Estimates, from a fitted model

# ML-estimated band gap E_g [eV]; ML-estimated shear modulus G [gigapascals]; ML-estimated melting point [K]; ML-estimated formation enthalpy [eV/atom]
TiGd4Te4O4, 0.19 28.2 1800 -2.60
In3SeS, 0.70 19.8 880 -0.46
Co2CeSbS4O9, 2.6 29.6 1100 -1.64
Li4.36Cr0.64TeO6, 2.7 61 1400 -2.06
Ba0.95Eu0.05Al2S4, 4.1 20.9 1600 -1.82
IrAsS4 [C2/m, monoclinic], 1.4 29.1 1100 -0.34
InP0.9Sb0.1, 1.1 32.0 1200 -0.32
CaSbNO2, 2.8 31.3 1300 -1.70
Lu0.67In0.33VO4, 3.2 48.4 1700 -2.81
DyCl0.8F0.2Se, 2.7 24.6 1500 -2.46
WVAgO6, 2.5 28.1 1100 -1.90
MoWZn2O7 [P2_1, monoclinic], 2.5 54 1500 -2.03
BiI0.17Br0.83, 0.26 7.5 620 -0.47
ScDyS3, 2.1 38.3 1700 -2.27
Tb4Se7, 1.1 38.3 1900 -1.95
Al3YSr3O9, 6.4 55 2000 -3.49